Surrogate-model predictions

When cubic Ti₂C (111) on a bcc W (110) substrate is calculated with surrogate r2SCAN+rVV10, the work of separation is 5.9 J/m².
We ran surrogate r2SCAN+rVV10 on Pmn21 WTe2(001) on P21/c Co2Al9(101) and found that its work of separation is 1.15 J/m².
When B2 HoRh (110) on a trigonal Co₂AlSi₂ (11-20) substrate is calculated with surrogate r2SCAN+rVV10, the work of separation is 3.36 J/m².
We ran surrogate r2SCAN+rVV10 on orthorhombic Zr₃AlN (021) on a hexagonal Cd (10-11) substrate and found that its work of separation is 2.59 J/m².
We ran surrogate r2SCAN+rVV10 on cubic CoSi (100) on a fcc Al (100) substrate and found that its work of separation is 2.78 J/m².
We ran surrogate r2SCAN+rVV10 on cubic ScAl₃ (110) on an α-CdP₂ (100) substrate (remark: this method failed a lab check: work of separation) and found that its work of separation is 1.36 J/m².
When R-3m RbSmS2(10-14) on F-43m CdSe(110) is calculated with surrogate r2SCAN+rVV10, the work of separation is 0.58 J/m².
We ran surrogate r2SCAN+rVV10 on hexagonal Cd (0001) on a hexagonal NaO (0001) substrate (remark: this method failed a lab check: work of separation) and found that its work of separation is 0.4 J/m².
When Fddd TiSi2(111) on P-6m2 WC(11-20) is calculated with surrogate r2SCAN+rVV10, the work of separation is 3.48 J/m².
When monoclinic TaTe₂ (20-1) on a tetragonal MoO₂ (100) substrate is calculated with surrogate r2SCAN+rVV10, the work of separation is 0.38 J/m².
We ran surrogate r2SCAN+rVV10 on hexagonal ZnO (11-20) on a cubic TlBr (110) substrate and found that its work of separation is 0.55 J/m².
We ran surrogate r2SCAN+rVV10 on bcc W (110) on a tetragonal ZrH₂ (101) substrate and found that its work of separation is 3.62 J/m².
When orthorhombic HfSi (110) on a CsCl-type NdCd (100) substrate is calculated with surrogate r2SCAN+rVV10, the work of separation is 2.58 J/m².
We ran surrogate r2SCAN+rVV10 on β′-TaRu (101) on a cubic BaS (100) substrate (remark: this method failed a lab check: work of separation) and found that its work of separation is 1.56 J/m².
We ran surrogate r2SCAN+rVV10 on D0a TaNi₃ (100) on a tetragonal TaO₂ (100) substrate and found that its work of separation is 2.59 J/m².
When cubic RuSi (110) on a cubic GaN (100) substrate is calculated with surrogate r2SCAN+rVV10, the work of separation is 3.86 J/m².
When the Cu (111)–SiC (11−20) (4H structure) interface is calculated with surrogate r2SCAN+rVV10 (remark: this method failed its lab check), the work of separation is 2.67 J/m².
We ran surrogate r2SCAN+rVV10 on the TiAl (101)–N-terminated Ta₂N (0001) (ε-Fe2N structure) interface (remark: this method has passed no lab check, and failed one on pairs that react) and found that its work of separation is 3.73 J/m².
When 1T'-MoTe₂ (001) on a rock-salt PaN (111) substrate is calculated with surrogate r2SCAN+rVV10, the work of separation is 2.21 J/m².
We ran surrogate r2SCAN+rVV10 on P42/mnm Ti2N(210) on P63/mmc Nb2AlC(0001) and found that its work of separation is 4.67 J/m².
When tetragonal Bi₂O₂Te (103) on a cubic CdSe (110) substrate is calculated with surrogate r2SCAN+rVV10, the work of separation is 0.62 J/m².
We ran surrogate r2SCAN+rVV10 on rock-salt TbAs (100) on a body-centered tetragonal In (101) substrate and found that its work of separation is 0.85 J/m².
When tetragonal FePt (001) on a bcc W (110) substrate is calculated with surrogate r2SCAN+rVV10, the work of separation is 5.71 J/m².
When I-42d CuGaS2(110) on F-43m InAs(110) is calculated with surrogate r2SCAN+rVV10, the work of separation is 0.5 J/m².